formula & space group & case & method & remark & result \\
\hline
CaZrₓSn₁₋ₓO₃ (x = 0.5)/LaScO₃, coherently strained to (001)-oriented BiScO₃ & - & - & an ML model of a dielectric-dependent hybrid with spin–orbit coupling & this method failed a lab check & barrier height for holes going from CaZr₀.₅Sn₀.₅O₃ to LaScO₃ -0.70 eV \\
(210) tetragonal cerium arsenide Ce₃As₄ surface & P4/nmm, No. 129 & - & ML-DFT (r2SCAN) & - & E_vac − EF 3.65 eV \\
triclinic Al₃Cr₃In₂BiF₁₈ & P1̄, No. 2 & - & ML-r2SCAN+U & - & electron effective mass m* 4.8 mₑ \\
triclinic RaPF₇ & P1̄, No. 2 & - & ML-DFT (r2SCAN) & - & electron effective mass m* 0.58 mₑ \\
monoclinic lead scandium telluride PbSc₂Te₄ & P2/m, No. 10 & - & ML-r2SCANh & - & static dielectric constant ε0 34.0 \\
tetragonal yttrium magnesium cadmium germanide Y₄MgCdGe₄ & P4/mbm, No. 127 & - & ML-DFT (r2SCAN) & - & heat of formation -0.82 eV per atom \\
monoclinic ScSbSe₃ & P2₁/m, No. 11 & Cr substitutional on Sc & ML-r2SCAN+rVV10 with HSE06 band edges & further charges may be stable & (0/-) acceptor level above the valence band 0.65 eV \\
orthorhombic gadolinium magnesium oxide Gd₁₀Mg₆O₂₁ & Fmm2, No. 42 & - & ML-r2SCAN+U & - & bulk modulus 134 GPa \\